Neural-network predictions for real and hypothetical materials

compound	symmetry	system	functional	remark	result
CaFe2O4-type SrSc2O4	-	C substitutional on O	ML-r2SCAN with HSE06 band edges	further charges may be stable	E(0/-) - E_VBM 2.9 eV
amorphous Hf87Si9Al4 oxide	-	-	ML-r2SCAN+rVV10	a learned potential made the glass	formation energy per atom (E_form) -3.6 eV/atom
Hf2SnO6	P42/mnm	(210) surface	ML-r2SCAN+rVV10	-	surface energy 1.8 J/m2
amorphous La0.67Hf0.2Zr0.13O1.665	-	-	ML-r2SCAN with HSE06's shift	a learned potential made the glass; this method failed a lab check	estimated Eg (Tauc) 5.2 eV
Ni3Cr8	C2/m	-	ML-DFT-r2SCAN	-	bulk modulus B 127 GPa
BaSrCdSbP	Cmc21, orthorhombic	Ba self-interstitial, in the growth that favours it most	ML-r2SCAN+rVV10 with HSE06 band edges	further charges may be stable	defect formation energy E^f for a mid-gap Fermi level 2.6 eV
YSnI	P4/nmm, tetragonal	-	ML-DFT-r2SCAN	-	rigidity modulus 21 GPa
BaGaPO5	P3221, trigonal	O self-interstitial, in the growth that favours it most	ML-r2SCAN with HSE06 band edges	further charges may be stable	defect formation energy E^f for a mid-gap Fermi level 2.3 eV
IrPSe	Pbca, orthorhombic	C substitutional on P, in the growth that favours it most	ML-r2SCAN with HSE06 band edges	further charges may be stable	defect formation energy E^f for a mid-gap Fermi level 2.8 eV
GdRhTiO5	P-1, triclinic	at 300 K	ML-r2SCAN+U	-	isotopically pure lattice thermal conductivity 5 W/(m·K)
GaGeH3CO3	R-3, rhombohedral	-	ML-DFT-r2SCAN	-	ion-clamped dielectric constant 2.8
Si13As9	P2/m, monoclinic	-	ML-DFT-r2SCAN	-	κL (avg., isotopically pure, 300 K, r2SCAN-BTE) 24 W/(m·K)
Tc3Ru on amorphous Al2O3 with 2 O/nm² between them	-	-	ML-DFT-r2SCAN	a learned potential made the glass	unrelaxed work of adhesion 1.9 J/m2
GeSi5C6	P3m1, trigonal	-	ML-DFT-r2SCAN	-	κL (avg., isotopically pure, 300 K, r2SCAN-BTE) 256 W/(m·K)
LaIn3Sn5O14	C2/m, monoclinic	-	ML-DFT-HSE06	-	estimated bandgap energy 1.9 eV
SnCrF5	C2/c, monoclinic	-	ML-r2SCAN+U	-	estimated bandgap energy 2.5 eV
KO(010)/Al4C3(0001) interface	-	-	ML-r2SCAN+rVV10 with HSE06 band edges	-	valence band discontinuity ΔEv (positive if higher in the film) -1.5 eV
double-layer Mn2SbTe2	-	-	ML-r2SCAN+rVV10	this method failed a lab check	reversible work of separation per unit interface area 0.44 J/m2
Si(110) with a PtSn4 overlayer, with interfacial Ge	-	-	ML-DFT-r2SCAN	-	interface energy E_int 0.7 J/m2
KCaZrCr2O10	Cmc21, orthorhombic	-	ML-DFT-HSE06	-	ion-clamped dielectric constant 3.3
Li(110)/orthorhombic perovskite-structured SrHfO3(001) stack	-	-	ML-r2SCAN+rVV10 with HSE06 band edges	-	n-type Schottky barrier 0.9 eV
K3GaAs6S12	P-3, trigonal	neutral vacancy on the As sublattice, As-rich	ML-r2SCAN+rVV10	-	formation enthalpy 1.6 eV
amorphous Si0.9La0.1O1.95/GaN gate stack	-	-	ML-r2SCAN with hybrid band edges	a learned potential made the glass; this method failed a lab check	CBO (barrier for electrons) 3.9 eV
double-layer BiGdSe3	-	-	ML-r2SCAN+rVV10	this method failed a lab check	reversible work of separation per unit interface area 0.29 J/m2